Machine-learning estimates, not calculations

estimated r2SCAN+rVV10 predicts that Au(100) [Fm-3m] on a K2PdCl6(100) [Fm-3m] substrate (remark: this method failed a lab check: work of separation) has an ideal work of separation of 0.45 J/m².
estimated r2SCAN+rVV10 predicts that AlB2(0001) [P6/mmm] on a Ga(001) [Cmce] substrate has an ideal work of separation of 1.43 J/m².
estimated r2SCAN+rVV10 predicts that NiMnSb(111) [F-43m] on a Pd5B2(100) [C2/c] substrate has an ideal work of separation of 3.41 J/m².
estimated r2SCAN+rVV10 predicts that KBr(100) [Fm-3m] on a Ba3In2O6(001) [I4/mmm] substrate has an ideal work of separation of 0.34 J/m².
estimated r2SCAN+rVV10 gives Tl(10-11) [P6_3/mmc] on a Nb4N5(100) [I4/m] substrate an ideal work of separation of 1.12 J/m².
estimated r2SCAN+rVV10 predicts that P213 CoSi(110) on I4/mmm Hf3Te2(001) has an ideal work of separation of 0.5 J/m².
estimated r2SCAN+rVV10 predicts that Ce(111) bonded to Si-terminated W5Si3(110) (remark: this method has passed no lab check, and failed one on pairs that react) has an ideal work of separation of 3.04 J/m².
estimated r2SCAN+rVV10 predicts that CoGa(110) [Pm-3m] on a NbB2(0001) [P6/mmm] substrate has an ideal work of separation of 4.67 J/m².